Properties predicted by machine learning for real and hypothetical materials (not simulated directly):

Formula & Space group & Case & Functional & Remark & Result \\
\hline
monoclinic Hf3 N2 O11 & Cm, monoclinic & lithium interstitial defect, under the most favorable growth conditions for the defect & ML-r²SCAN with HSE06 band edges & further charges may be stable & formation energy with Fermi level in mid gap 0.68 eV \\
monoclinic Hg2 O7 Ta2 & C2/c, monoclinic & sodium at the mercury position & an ML model of the study of a defect (r²SCAN, against HSE06's band edges) & further charges may be stable & defect's formation energy in mid-gap, under the growth that favours it 0.51 eV \\
La2O2Te & I4/mmm & F on O's site, in the growth that favours it most & ML-r²SCAN with HSE06 band edges & further charges may be stable & formation energy with Fermi level in mid gap -0.76 eV \\
orthorhombic Hf1 O3 Sn1 & Pnma, orthorhombic & missing oxygen atom, under the most favorable growth conditions for the defect & ML-r²SCAN+rVV10 with HSE06 band edges & further charges may be stable & formation energy with Fermi level in mid gap 2.28 eV \\
Cd8Te7Se & F-43m & interstitial H, in the growth that favours it most & ML-r²SCAN+rVV10 with HSE06 band edges & further charges may be stable & formation energy with Fermi level in mid gap 1.70 eV \\
tetragonal Ag2 Ge1 Te4 Zn1 & I-4, tetragonal & sodium at the zinc position, under the most favorable growth conditions for the defect & ML-r²SCAN+rVV10 with HSE06 band edges & further charges may be stable & formation energy with Fermi level in mid gap 0.61 eV \\
triclinic In2 Se3 Te1 Zn1 & P1, triclinic & tin at the indium position, under the most favorable growth conditions for the defect & ML-r²SCAN+rVV10 with HSE06 band edges & further charges may be stable & formation energy with Fermi level in mid gap 0.37 eV \\
cubic gallium monophosphide & F-43m, cubic & gallium interstitial, under the most favorable growth conditions for the defect & ML-r²SCAN with HSE06 band edges & further charges may be stable & formation energy with Fermi level in mid gap 3.42 eV \\